{"formula": "ZnSe (110) [F-43m] with a Nb (111) [Im-3m] overlayer", "xc": "ML-r2SCAN+rVV10 with HSE06 band edges", "remark": "this method failed a lab check", "n-SBH [eV]": 0.66}
{"formula": "LaCu₂ in contact with Si (100), with H segregation", "xc": "ML-r2SCAN meta-GGA", "areal energy density of the interface [J/m2]": -0.47}
{"formula": "Na₂NiSnF₈", "sg": "No. 65", "xc": "ML-r2SCAN+U", "ΔHf [eV atom⁻¹]": -2.75}
{"formula": "a-As₂₀Te₄₃S₃₇ (at.%)", "xc": "ML-r2SCAN+rVV10", "remark": "a learned potential made the glass", "ΔEf [eV atom⁻¹]": 0.06}